Properties predicted by machine learning for possibly hypothetical materials (not calculations).

Calculations on Hf(PO4)F in No. 12 with ML-r2SCAN yield a mean electron effective mass of 2.47 m_e.
Calculations on SrCd2Te2O7 in No. 5 with ML-r2SCAN yield a mean electron effective mass of 1.58 m_e.
Calculations on C12H21NO2 in Cc with ML-r2SCAN+rVV10 yield a mean electron effective mass of 6.4 m_e.
Calculations on MgSbS2Br in No. 12 with ML-r2SCAN yield a mean electron effective mass of 0.45 m_e.
Calculations on C18H12BrN5O in P-1 with ML-r2SCAN+rVV10 yield a mean electron effective mass of 7.1 m_e.
Calculations on AgMo2SbO9 in C2/c with ML-r2SCAN yield a mean electron effective mass of 2.50 m_e.
With ML-r2SCAN, we obtain for Na2Ca2USnO8 in No. 11 a mean electron effective mass of 25.1 m_e.
Calculations on Rb4InHf3SbO12 in No. 156 with ML-r2SCAN yield a mean electron effective mass of 0.50 m_e.
Calculations on MnPtF6 in No. 225 with ML-r2SCAN+U yield a mean electron effective mass of 1.43 m_e.
With ML-r2SCAN+U, we obtain for Pb4TiMo3O12 in No. 10 a mean electron effective mass of 1.18 m_e.
With ML-r2SCAN+rVV10, without spin-orbit coupling, over all directions, we obtain for Li2CdSnS4 in No. 5 a mean electron effective mass of 0.36 m_e.
With ML-r2SCAN+rVV10, we obtain for NaScSn2Cl8 in No. 10 a mean electron effective mass of 2.04 m_e.
Calculations on Sr2CaAlSb3 in P42nm with ML-r2SCAN+rVV10 yield a mean electron effective mass of 0.33 m_e.
Calculations on C18H14BrClO2 in No. 2 with ML-r2SCAN+rVV10 yield a mean electron effective mass of 7.4 m_e.
With ML-HSE06, we obtain for VZnWO5 in No. 2 a mean electron effective mass of 2.39 m_e.
Calculations on SrV4ZnSn2O16 in P4mm with ML-r2SCAN yield a mean electron effective mass of 4.3 m_e.